ML-r2SCAN + SOC gives Pb2IClF2 (space group P4mm) a hole-band spin splitting of 25.00 meV.